RbZnIBrCl (P1) by ML-r2SCAN+rVV10 -> effective mass of electrons 0.41 m₀
YAlN2 (I-42d), N(Al) by ML-HSE06 (remark: further charges may be stable) -> trap level Et − Ev (+/0) 1.78 eV
amorphous Hf50Sc50 oxynitride with 50% N by ML-r2SCAN+rVV10 (remark: a learned potential made the glass) -> Young's modulus of elasticity 154 GPa
Mo (110) coating on rutile-structured SnO2 (101) by ML-r2SCAN+rVV10 with HSE06 band edges -> electron barrier height -0.31 eV
interface between Zr5Te4 and ZnO (0001) by ML-r2SCAN with HSE06 band edges (remark: this method failed a lab check) -> electron barrier height -0.71 eV
amorphous Al42Si28B21Ti9 oxide by ML-r2SCAN+rVV10 (remark: a learned potential made the glass) -> formation energy -2.98 eV per atom
a-Zn0.53Bi0.35Te0.12O1.295 by ML-r2SCAN+rVV10 (remark: a learned potential made the glass) -> Young's modulus of elasticity 55 GPa
Ga3Ge2 (C2/c), (11-2) surface by ML-r2SCAN -> surface energy σ 0.69 J/m2
ScAl7N8 (Pm), V(N) by ML-r2SCAN with HSE06 band edges (remark: further charges may be stable) -> trap level Et − Ev (+/0) 3.85 eV
NiCu3Al8 (Pm-3m) by ML-r2SCAN -> plasma frequency 7.21 eV
ZnMo2O7 (P21) by ML-HSE06 with spin-orbit coupling where it matters, over all directions -> effective mass of electrons 5.8 m₀
NaBa2InO4 (P4/mmm) by ML-r2SCAN -> shear modulus μ 37.6 GPa
Tl (0001) coating on TiO2-terminated cubic perovskite-structured BaTiO3 (001) by ML-r2SCAN+rVV10 with HSE06 band edges -> electron barrier height -0.03 eV
a-W0.4Zn0.32P0.16Sn0.12O2.16 by ML-r2SCAN+rVV10 (remark: a learned potential made the glass) -> formation energy -2.11 eV per atom
a-Ta0.62Al0.27Sr0.11O2.065 by ML-r2SCAN (remark: a learned potential made the glass) -> predicted band gap including tail states 3.80 eV
rock-salt InTe (111)/hexagonal Co (0001) by ML-r2SCAN+rVV10 (remark: this method failed a lab check) -> W_sep 1.89 J/m2
NiPd5Au6 (P4/mmm) by ML-r2SCAN -> formation energy per atom -0.05 eV per atom
amorphous Al49Ta28Hf23 oxide by ML-r2SCAN+rVV10 (remark: a learned potential made the glass) -> Young's modulus of elasticity 133 GPa
cubic SrO (100)/orthorhombic Nb2B3 (010) by ML-r2SCAN+rVV10 (remark: this method failed a lab check) -> W_sep 1.56 J/m2
a-SiO2/(La,U)Ox/a-HfO2 (La:U = 50:50 in the interlayer) by ML-r2SCAN (remark: a learned potential made the glass; this method failed a lab check; the HfO2 is largely crystalline) -> threshold voltage shift -0.327 V
Ba (110) coating on δ-MoN-structured MoN (10−10) by ML-r2SCAN+rVV10 (remark: this method failed a lab check) -> W_sep 1.88 J/m2
MgTe (P63mc), Ag on Mg's site, in the growth that favours it most by ML-r2SCAN+rVV10 with HSE06 band edges (remark: further charges may be stable) -> defect formation energy E^f for a mid-gap Fermi level 0.30 eV
ScIrAl (Fddd) by ML-r2SCAN -> plasma frequency 2.75 eV
single-layer HfS2/As (0001) by ML-r2SCAN+rVV10 -> rigid work of separation 0.28 J/m2